Crystal  Functional  Electron Schottky barrier [eV]
Mo(110)/ScN(001) interface  ML-r2SCAN+rVV10 with HSE06 band edges  -0.30